Estimates, from a fitted model

ML-estimated enthalpy of formation [eV/atom]:
Pr₂O is -2.05
Mg₁.₇₇Sb₀.₂₃ is -0.15
InLu2N2Br3 is -1.60
MnGe₂ is -0.07
WAu₃ is 0.27
CsAuCl₄ is -1.09
Li₂SO₃ is -2.01
Cd2S is -0.41